Properties predicted by machine learning for known or invented materials:

At the ML-r²SCAN level, CuPd2Mg3 (No. 65) shows an estimated E_gap of 0.00 eV.